Surrogate-model predictions

{"compound": "hexagonal La(0001) grown on Nb₂C(201)", "method": "ML-estimated r2SCAN+rVV10", "ideal work of separation [J m-2]": 3.19}
{"compound": "Cmcm ScGe(111) on Fm-3m La(100)", "method": "ML-estimated r2SCAN+rVV10", "ideal work of separation [J m-2]": 1.88}
{"compound": "Fd-3m LiGa(111) on Fm-3m TaN(100)", "method": "ML-estimated r2SCAN+rVV10", "ideal work of separation [J m-2]": 1.44}
{"compound": "VTc(111) grown on TlCl(110)", "method": "ML-estimated r2SCAN+rVV10", "remark": "this method failed a lab check: work of separation", "ideal work of separation [J m-2]": 1.55}
{"compound": "Ni₃Sn₄(001) grown on LaMg(100)", "method": "ML-estimated r2SCAN+rVV10", "ideal work of separation [J m-2]": 2.29}
{"compound": "P63/mmc Hf(10-11) on P-6m2 WC(10-10)", "method": "ML-estimated r2SCAN+rVV10", "ideal work of separation [J m-2]": 5.37}
{"compound": "Im-3m Fe(110) on Pnnm InS(100)", "method": "ML-estimated r2SCAN+rVV10", "remark": "this method failed a lab check: work of separation", "ideal work of separation [J m-2]": 2.32}
{"compound": "P2/c ZnWO4(010) on P41212 TeO2(101)", "method": "ML-estimated r2SCAN+rVV10", "ideal work of separation [J m-2]": 0.56}
{"compound": "FePt(101) grown on CaCN₂(011̄2)", "method": "ML-estimated r2SCAN+rVV10", "remark": "this method failed a lab check: work of separation", "ideal work of separation [J m-2]": 0.7}
{"compound": "CuAl₂(110) grown on ZrS₂(0001)", "method": "ML-estimated r2SCAN+rVV10", "remark": "this method failed a lab check: work of separation", "ideal work of separation [J m-2]": 0.65}
{"compound": "ScAlN₂(110) [wurtzite (10-10)] grown on CaZn₂As₂(101̄1)", "method": "ML-estimated r2SCAN+rVV10", "ideal work of separation [J m-2]": 1.26}
{"compound": "Fm-3m VN(100) on P63/mmc PdTe(0001)", "method": "ML-estimated r2SCAN+rVV10", "ideal work of separation [J m-2]": 1.49}
{"compound": "Al(001) on VB(111) (CrB structure)", "method": "ML-estimated r2SCAN+rVV10", "remark": "this method has passed no lab check, and failed one on pairs that react", "ideal work of separation [J m-2]": 3.43}
{"compound": "TiPtGe(100) grown on As₂Se₃(010)", "method": "ML-estimated r2SCAN+rVV10", "ideal work of separation [J m-2]": 1.1}
{"compound": "ZrSi₂(010) grown on Ir(100)", "method": "ML-estimated r2SCAN+rVV10", "ideal work of separation [J m-2]": 5.75}
{"compound": "I4/mcm W5Si3(110) on Immm K2PtS2(001)", "method": "ML-estimated r2SCAN+rVV10", "remark": "this method failed a lab check: work of separation", "ideal work of separation [J m-2]": 0.5}
{"compound": "Tb(0001) grown on Al(100)", "method": "ML-estimated r2SCAN+rVV10", "ideal work of separation [J m-2]": 2.72}
{"compound": "LaMg₃(111) grown on NaRhO₂(101̄4)", "method": "ML-estimated r2SCAN+rVV10", "remark": "this method failed a lab check: work of separation", "ideal work of separation [J m-2]": 2.42}
{"compound": "Cmcm Y3Ge4(001) on Fm-3m VN(100)", "method": "ML-estimated r2SCAN+rVV10", "ideal work of separation [J m-2]": 1.49}
{"compound": "PaIr₃(100) grown on SrGa₄(101)", "method": "ML-estimated r2SCAN+rVV10", "ideal work of separation [J m-2]": 4.08}
{"compound": "Fd-3m SrPd2(110) on P-62m TaN(10-11)", "method": "ML-estimated r2SCAN+rVV10", "ideal work of separation [J m-2]": 2.52}
{"compound": "I41/amd YSi2(103) on Fm-3m Rh2P(100)", "method": "ML-estimated r2SCAN+rVV10", "ideal work of separation [J m-2]": 5.09}
{"compound": "Pmmn Cu3Ge(001) on P63mc ZnO(11-20)", "method": "ML-estimated r2SCAN+rVV10", "remark": "this method failed a lab check: work of separation", "ideal work of separation [J m-2]": 1.17}
{"compound": "MgPd(110) grown on HfS₃(001)", "method": "ML-estimated r2SCAN+rVV10", "remark": "this method failed a lab check: work of separation", "ideal work of separation [J m-2]": 1.18}
{"compound": "Ti₂O(0001) grown on YCuS₂(001)", "method": "ML-estimated r2SCAN+rVV10", "remark": "this method failed a lab check: work of separation", "ideal work of separation [J m-2]": 2.2}
{"compound": "Pnma TiSi(210) on Pbcn Mo2C(010)", "method": "ML-estimated r2SCAN+rVV10", "ideal work of separation [J m-2]": 4}
{"compound": "P63/mcm Sc5Si3(10-10) on Pm-3m UO3(110)", "method": "ML-estimated r2SCAN+rVV10", "remark": "this method failed a lab check: work of separation", "ideal work of separation [J m-2]": 3.22}
{"compound": "TaNi₂(112) grown on CoSi(110)", "method": "ML-estimated r2SCAN+rVV10", "ideal work of separation [J m-2]": 4.46}
{"compound": "LuS(100) grown on AlInAs₂(112) [zincblende (110)]", "method": "ML-estimated r2SCAN+rVV10", "remark": "this method failed a lab check: work of separation", "ideal work of separation [J m-2]": 1.01}
{"compound": "Pnma Ru4Si3(001) on Fm-3m TiN(100)", "method": "ML-estimated r2SCAN+rVV10", "ideal work of separation [J m-2]": 2.2}
{"compound": "ferroelectric orthorhombic ZrO₂(100) grown on HfGeO₄(001)", "method": "ML-estimated r2SCAN+rVV10", "ideal work of separation [J m-2]": 2.55}
{"compound": "R-3m NaTmS2(10-14) on Fd-3m MgIn2S4(100)", "method": "ML-estimated r2SCAN+rVV10", "ideal work of separation [J m-2]": 0.57}